Surrogate-model predictions

We ran surrogate HSE06 on Ge migration by the interstitial mechanism in Al2O3 (C2/m) (θ-phase, charge +2) and found that its migration barrier is 0.96 eV.
When the complex formed by Ta incorporated on the Ti sublattice and Be incorporated on the Ti sublattice in rutile O2Ti (P42/mnm) is calculated with ML-predicted HSE06, the binding energy of the complex (energy released on pairing) for Be_Ti^{×} + Ta_Ti^{•} ⇌ (Be_Ti-Ta_Ti)^{•} is 0.21 eV.